{"compound": "BiSb15Br48", "space_group": "Cm, monoclinic", "method": "ML-HSE06+D3", "estimated VBM–CBM gap [eV]": 3.02}
{"compound": "Ba5Ga2Sb6", "space_group": "Pbam, orthorhombic", "system": "(110) face", "method": "ML-r²SCAN+rVV10", "work function [eV]": 3.56}
{"compound": "CdPO3Br", "space_group": "C2/c, monoclinic", "system": "T = 300 K", "method": "ML-r2SCAN", "κL (isotopically pure) [W/mK]": 1.23}
{"compound": "VB(010) grown on K3Sb(0001)", "method": "ML-r²SCAN+rVV10", "remark": "this method failed a lab check", "W_sep [J m⁻²]": 0.83}
{"compound": "Ga3Al8SbP12", "space_group": "P1", "method": "ML-r2SCAN", "high-frequency dielectric constant ε∞ (r2SCAN)": 9.1}
{"compound": "Ta6Be9AlZn2", "space_group": "Cm", "method": "ML-HSE06", "estimated VBM–CBM gap [eV]": 0.00}
{"compound": "LaY3Sc8O18", "space_group": "P31m", "system": "Cl on O's site", "method": "ML-HSE06", "remark": "further charges may be stable", "(-/0) acceptor level above the valence band [eV]": 4.96}
{"compound": "R-3m B6As(10-11) on Pm-3m SrZrO3(100)", "method": "ML-r²SCAN+rVV10 with HSE06 band edges", "valence band discontinuity ΔEv (positive if higher in the film) [eV]": 1.08}
{"compound": "Sr5Al5Si", "space_group": "P-6m2, hexagonal", "system": "neutral Si vacancy (V(Si)), at the Si-rich extreme", "method": "ML-r2SCAN", "formation energy [eV]": 1.77}
{"compound": "PmTiSbO6", "space_group": "P312, trigonal", "method": "ML-r2SCAN", "remark": "without LO-TO splitting", "maximum zone-center phonon frequency (no LO-TO splitting) [cm^-1]": 696}
{"compound": "Al6GaSi", "space_group": "Pm-3m", "method": "ML-r2SCAN", "remark": "without LO-TO splitting", "maximum zone-center phonon frequency (no LO-TO splitting) [cm^-1]": 324}
{"compound": "InGaAs2/a-Sm0.6Si0.4O1.7 interface", "method": "ML-r²SCAN with hybrid band edges", "remark": "a learned potential made the glass; this method failed a lab check; 4f levels left out", "CBO (insulator minus the semiconductor) [eV]": 3.29}
{"compound": "ZnAl4Si3O13", "space_group": "P-1", "method": "ML-r2SCAN", "mean κ_lat at 300 K with no phonon–isotope scattering (r2SCAN phonon BTE) [W/mK]": 9.1}
{"compound": "rock salt-type TiN(001) with a La(001) overlayer", "method": "ML-r²SCAN+rVV10", "remark": "this method failed a lab check", "W_sep [J m⁻²]": 1.79}
{"compound": "SrSc2O4", "space_group": "Cmcm, orthorhombic", "system": "(010) face", "method": "an ML model of the study of adsorption in HSE06 (starting from r²SCAN's structures)", "ΔE_F* (HSE06) [eV]": 0.25}
{"compound": "Y6Zr2Se7S6", "space_group": "P1, triclinic", "method": "ML-r²SCAN+rVV10", "electron effective mass m* [m_0]": 1.01}